These calculated values have been blurred a little, so none is exact

- alpha-quartz SiO2 in P3221, Al_Si-Na_i complex: approximate HSE06 +1/0 level, VBM-referenced 0.87 eV